crystal  functional  VBM of SrTiO₃ relative to CaMg₂As₂ [eV]
SrTiO₃(110) (Pm3̄m) deposited on CaMg₂As₂(101̄1) (P3̄m1)  ML-r2SCAN+rVV10 with HSE06 band edges  -3.2